These calculated values have been blurred a little, so none is exact.

Entry for osmium in tungsten at 750 K: approximate DFT (r2SCAN) most negative segregation energy = about -1.8 eV.
For a zinc–vacancy defect pair (ZnAl–VAl) in alpha-Al2O3 (R-3c, rhombohedral) (remark: Zn_Al–v_Al can rearrange into a lower defect; v_Al can rearrange into a lower defect), the approximate hybrid DFT (HSE06) binding energy E_b ((Zn_{Al}-V_{Al})′′ from Zn_{Al}′ + V_{Al}′, positive means attraction) is about -0.01 eV.
Estimated solute segregation energy ΔE_seg referenced to a bulk-like site in Si for the Si0.75Ge0.25/Si(110) heterostructure with an interfacial Ge or Si atom replaced by Bi (1.19×10¹⁴ per cm²) (remark: the alloy is an ordered stand-in) (approximate hybrid DFT (HSE06)): 0.0 eV.
In the case of the LaOCl/CH vdW heterojunction, the conduction band lineup (LaOCl measured from CH) from approximate r2SCAN+rVV10 with HSE06 band edges is about -1.02 eV.
What does approximate HSE06 + SOC give for the conduction band lineup (In0.0625Ga0.9375As0.3125Sb0.6875 measured from GaSb) of the interface of GaSb with In0.0625Ga0.9375As0.3125Sb0.6875, (001) orientation, at the in-plane lattice constant of InAs? about -0.14 eV.
Using approximate hybrid DFT (HSE06), we find that the maximum saddle-point energy of jumps in which the solute moves for V_{Ti}-mediated Sc_{Ti} diffusion in anatase TiO2 (I4_1/amd, tetragonal, net charge -5) (remark: The guest and the vacancy have formal charges of one sign, so they may repel, and be kept together only by the definition) is 2.64 eV.
Using approximate hybrid DFT (HSE06), we find that the metastable trap depth E_c − E_t (0/1-) for a chlorine–strontium defect pair (ClO–SrZr) in baddeleyite (ZrO2) is 4.85 eV.
Based on approximate DFT (r2SCAN), the ΔG_seg at grain boundaries for Zr in Mo at 500 K is estimated at -0.5 eV.
Based on approximate DFT (r2SCAN), the work of separation with slabs frozen at the interface geometry for Zr3Rh on ZrO2 (remark: a learned potential made the glass) is estimated at about 3.71 J/m2.
